Estimated by a model fitted to DFT

Formula	Method	Remark	Work of separation W_sep [J/m2]
Si-terminated caesium chloride-structured RuSi(111)–Ca(111) interface	surrogate r²SCAN+rVV10	this method has passed no lab check, and failed one on pairs that react	2.79
P6/mmm LaGa2(10-12) on Fm-3m TiC(100)	surrogate r²SCAN+rVV10	-	2.1
Fd-3m MgSc2S4(110) on Pnma YF3(010)	surrogate r²SCAN+rVV10	-	0.68
LaCuOSe(100) with a BaZrO3(100) overlayer	surrogate r²SCAN+rVV10	-	1.68
PtF4(010) with an AgScO2(0001) overlayer	surrogate r²SCAN+rVV10	-	1.29
Pm-3n Nb3Pt(100) on I4/mcm Zr2Ni(101)	surrogate r²SCAN+rVV10	-	4.24
YGe3(010) with a PtGe(011) overlayer	surrogate r²SCAN+rVV10	-	2.34
ZrSi(010) with a Pt2Si(112) overlayer	surrogate r²SCAN+rVV10	-	2.99
SrHg(111) with a CoGe(001) overlayer	surrogate r²SCAN+rVV10	-	2.16
TaNi2(110) with a Ru(10-10) overlayer	surrogate r²SCAN+rVV10	-	5.69
TiW(110) [bcc (110)] with a RuAl(100) overlayer	surrogate r²SCAN+rVV10	-	6.07
Fm-3m HoAs(100) on Pm-3m AuZn(110)	surrogate r²SCAN+rVV10	-	1.44